Crystal; Space group; Functional; Plasma frequency ωp [eV]
Pu4Ti2Si3C3; C2/c; ML-r2SCAN; 1.12